Y₂Bi₄S₉ (P3̄c1)
functional: ML-r2SCAN+rVV10
minimum lattice thermal conductivity: 0.497 W/(m K)

LaCuF₆ (R3̄)
functional: ML-r²SCAN
minimum lattice thermal conductivity: 0.655 W/(m K)

KH₂C₅O₄ (P1̄)
functional: ML-r²SCAN
minimum lattice thermal conductivity: 0.92 W/(m K)

Zr₃Rh₂Si₄ (C2/m)
functional: ML-r²SCAN
remark: probably metallic, and in good metals electrons carry most of the heat
minimum lattice thermal conductivity: 1.17 W/(m K)

Y₃In₂ (R3̄m)
functional: ML-r2SCAN+rVV10
remark: probably metallic, and in good metals electrons carry most of the heat
minimum lattice thermal conductivity: 0.516 W/(m K)

Ca₃AgRh₂ (P4/mmm)
functional: ML-r²SCAN
remark: probably metallic, and in good metals electrons carry most of the heat
minimum lattice thermal conductivity: 0.607 W/(m K)

ZnSi₉Bi₂Ir₁₂ (P4/mcc)
functional: ML-r²SCAN
remark: probably metallic, and in good metals electrons carry most of the heat
minimum lattice thermal conductivity: 0.798 W/(m K)

Cu₆CrO₈ (P2/c)
functional: ML-r2SCAN+U
minimum lattice thermal conductivity: 1.26 W/(m K)

Ba₄Al₃In₁₀Ga₃ (P4/m)
functional: ML-r²SCAN
remark: probably metallic, and in good metals electrons carry most of the heat
minimum lattice thermal conductivity: 0.460 W/(m K)

Mg₁₆Mn₂GaPd₁₀Au₂ (P3m1)
functional: ML-r²SCAN
remark: probably metallic, and in good metals electrons carry most of the heat
minimum lattice thermal conductivity: 0.773 W/(m K)

Na₃Li₃Ag₁₈Te₂S₂ (P2₁/m)
functional: ML-r²SCAN
remark: probably metallic, and in good metals electrons carry most of the heat
minimum lattice thermal conductivity: 0.492 W/(m K)

Pt6ZnIn (P4/mmm)
functional: ML-r²SCAN
remark: probably metallic, and in good metals electrons carry most of the heat
minimum lattice thermal conductivity: 0.727 W/(m K)

Sr₂Au₃Ti₄In (F4̄3m)
functional: ML-r²SCAN
remark: probably metallic, and in good metals electrons carry most of the heat
minimum lattice thermal conductivity: 0.555 W/(m K)

CaSbCl7 (Imma)
functional: ML-r²SCAN
minimum lattice thermal conductivity: 0.358 W/(m K)

Ti₃V₄Ru₂ (C2/m)
functional: ML-r²SCAN
remark: probably metallic, and in good metals electrons carry most of the heat
minimum lattice thermal conductivity: 1.22 W/(m K)

RaVFe₄Ge₂O₁₁ (P1̄)
functional: ML-r2SCAN+U
minimum lattice thermal conductivity: 1.19 W/(m K)

Th2SbAs3S14 (P-1)
functional: ML-r2SCAN+rVV10
minimum lattice thermal conductivity: 0.405 W/(m K)

RhCoGe₂ (Cmcm)
functional: ML-r²SCAN
remark: probably metallic, and in good metals electrons carry most of the heat
minimum lattice thermal conductivity: 1.07 W/(m K)

SrNpF₇ (P1̄)
functional: ML-r²SCAN
minimum lattice thermal conductivity: 0.721 W/(m K)

BaCd₂Bi₃Pd₂₀Rh₃ (P4/mmm)
functional: ML-r²SCAN
remark: probably metallic, and in good metals electrons carry most of the heat
minimum lattice thermal conductivity: 0.680 W/(m K)

TiRhGa₃ (Pm3̄m)
functional: ML-r²SCAN
remark: probably metallic, and in good metals electrons carry most of the heat
minimum lattice thermal conductivity: 0.98 W/(m K)

NaEu₂Zn (P4/mmm)
functional: ML-r2SCAN+rVV10
remark: probably metallic, and in good metals electrons carry most of the heat
minimum lattice thermal conductivity: 0.323 W/(m K)

Ge3Mg2RhPt2Ga (Amm2)
functional: ML-r²SCAN
remark: probably metallic, and in good metals electrons carry most of the heat
minimum lattice thermal conductivity: 0.770 W/(m K)

ErIrNi (Pnma)
functional: ML-r²SCAN
remark: probably metallic, and in good metals electrons carry most of the heat
minimum lattice thermal conductivity: 0.690 W/(m K)